Within ML-r²SCAN, NiAu2Sn4 [R-3m] is found to have a solar-weighted absorptance of an optically thick sample of 28.9 %. Ti4CrIr3 [P4/mmm] was studied in ML-r²SCAN, where its solar-weighted absorptance of an optically thick sample equals 41.9 %. Cu4Te2PoS [I-42m] was studied in ML-r²SCAN, where its solar-weighted absorptance of an optically thick sample equals 44.9 %. Zr4Be10Co5B12Ir2 [Fmmm] was studied in ML-r²SCAN, where its solar-weighted absorptance of an optically thick sample equals 45.7 %. monoclinic HfCaNiCl [P21/m] was studied in ML-r²SCAN, where its solar-weighted absorptance of an optically thick sample equals 55.5 %. Within ML-r²SCAN, monoclinic Pd8Pt2Te [C2/m] is found to have a solar-weighted absorptance of an optically thick sample of 28.9 %. YMgMo2N [P4/mmm] was studied in ML-r²SCAN, where its solar-weighted absorptance of an optically thick sample equals 42.4 %. Within ML-r²SCAN, ThPd2Ge2 [P4/nmm] is found to have a solar-weighted absorptance of an optically thick sample of 44.0 %. orthorhombic Y3CuGa10 [Pmmm] was studied in ML-r²SCAN, where its solar-weighted absorptance of an optically thick sample equals 38.1 %. tetragonal Ti2Co6As [P4/nmm] was studied in ML-r²SCAN, where its solar-weighted absorptance of an optically thick sample equals 39.7 %. Within ML-r²SCAN+rVV10, tetragonal AuSn3Te2 [I4/mmm] is found to have a solar-weighted absorptance of an optically thick sample of 28.9 %. Within ML-r²SCAN, tetragonal CaSc2In2 [P4/mbm] is found to have a solar-weighted absorptance of an optically thick sample of 43.3 %. Within ML-r²SCAN, hexagonal HfZr6Pd6 [P6/mmm] is found to have a solar-weighted absorptance of an optically thick sample of 37.5 %. Within ML-r²SCAN, tetragonal RuCu3In4 [P4/mmm] is found to have a solar-weighted absorptance of an optically thick sample of 34.2 %. Rh2ZnAu [Fm-3m] was studied in ML-r²SCAN, where its solar-weighted absorptance of an optically thick sample equals 33.7 %. Within ML-r²SCAN, rhombohedral Sc6OSe [R-3] is found to have a solar-weighted absorptance of an optically thick sample of 49.7 %. hexagonal SrLaPd4Sn2 [P-6m2] was studied in ML-r²SCAN, where its solar-weighted absorptance of an optically thick sample equals 41.2 %. Within ML-r²SCAN+rVV10, Rb2AgCl3F [Immm] is found to have a solar-weighted absorptance of an optically thick sample of 72.0 %. Within ML-r²SCAN, VMoB [Pnma] is found to have a solar-weighted absorptance of an optically thick sample of 40.1 %. Within ML-r²SCAN, monoclinic Zn4Ir2B3 [C2/m] is found to have a solar-weighted absorptance of an optically thick sample of 51.1 %. Within ML-r²SCAN, tetragonal Mg4RhCu [I422] is found to have a solar-weighted absorptance of an optically thick sample of 31.9 %. cubic ScCoNiMn [F-43m] was studied in ML-r²SCAN, where its solar-weighted absorptance of an optically thick sample equals 44.6 %. Within ML-r²SCAN, TaHgIrPt2O4 [P4/mmm] is found to have a solar-weighted absorptance of an optically thick sample of 53.5 %. Within ML-r²SCAN, tetragonal Pd5GeRe [P4/mmm] is found to have a solar-weighted absorptance of an optically thick sample of 38.9 %.